ML-r²SCAN gives Ca2Nb2O7 [Cc] (remark: without LO-TO splitting) an ω_max(Γ) of 887 1/cm.
ML-r2SCAN+rVV10 predicts that Ge3S2Se [P3m1] (remark: without LO-TO splitting) has an ω_max(Γ) of 292 1/cm.
ML-r²SCAN predicts that Al3Au2La [P6/mmm] (remark: without LO-TO splitting) has an ω_max(Γ) of 355 1/cm.
ML-r²SCAN gives Hf2MoO7 [P4mm] (remark: without LO-TO splitting) an ω_max(Γ) of 962 1/cm.
ML-r²SCAN gives Cu4O3 [I4_1/amd] (remark: without LO-TO splitting) an ω_max(Γ) of 657 1/cm.
ML-r²SCAN gives AgCsF24Sn3Zn6 [Pnma] (remark: without LO-TO splitting) an ω_max(Γ) of 582 1/cm.
ML-r²SCAN gives Be2HfO4 [C2/m] (remark: without LO-TO splitting) an ω_max(Γ) of 926 1/cm.
ML-r²SCAN predicts that CdS2Zn [R-3m] (remark: without LO-TO splitting) has an ω_max(Γ) of 276 1/cm.
ML-HSE06 predicts that CuLu3O6 [P-1] (remark: without LO-TO splitting) has an ω_max(Γ) of 663 1/cm.
ML-r2SCANh predicts that Ca2PtO4 [P31] (remark: without LO-TO splitting) has an ω_max(Γ) of 666 1/cm.
ML-r2SCAN+U gives O6TcV3 [R3] (remark: without LO-TO splitting) an ω_max(Γ) of 650 1/cm.
ML-r²SCAN gives Mg2NiO5Zn2 [C2/m] (remark: without LO-TO splitting) an ω_max(Γ) of 569 1/cm.
ML-r2SCAN+U gives AgCuO4Y2 [C2/m] (remark: without LO-TO splitting) an ω_max(Γ) of 668 1/cm.
ML-r2SCAN+U+rVV10 predicts that BaSr4Mn2PbBr16 [P-1] (remark: without LO-TO splitting) has an ω_max(Γ) of 192 1/cm.
ML-r²SCAN predicts that HfMoO4 [I4_1md] (remark: without LO-TO splitting) has an ω_max(Γ) of 780 1/cm.
ML-r²SCAN predicts that RbV5O8 [P1] (remark: without LO-TO splitting) has an ω_max(Γ) of 661 1/cm.
ML-HSE06 predicts that Ba8In8O19 [Cm] (remark: without LO-TO splitting) has an ω_max(Γ) of 671 1/cm.
ML-r²SCAN predicts that KTl2InF6 [P31m] (remark: without LO-TO splitting) has an ω_max(Γ) of 450 1/cm.
ML-r²SCAN predicts that As3O12Rb3Y2 [R-3c] (remark: without LO-TO splitting) has an ω_max(Γ) of 922 1/cm.
ML-r2SCANh predicts that CaO3Sn [R-3] (remark: without LO-TO splitting) has an ω_max(Γ) of 635 1/cm.
ML-r²SCAN predicts that O2SSrZr [P4mm] (remark: without LO-TO splitting) has an ω_max(Γ) of 636 1/cm.
ML-r²SCAN gives F4Sn [P-1] (remark: without LO-TO splitting) an ω_max(Γ) of 666 1/cm.
ML-r2SCAN+rVV10 gives Ba2CsGaS4 [P2_1/m] (remark: without LO-TO splitting) an ω_max(Γ) of 368 1/cm.